Properties predicted by machine learning for known or invented materials (not calculations):

RuNbO4 in Cmmm by ML-r2SCAN meta-GGA => bulk modulus B0 253 GPa
Ta3W2B12 in Immm by ML-r2SCAN meta-GGA => bulk modulus B0 311 GPa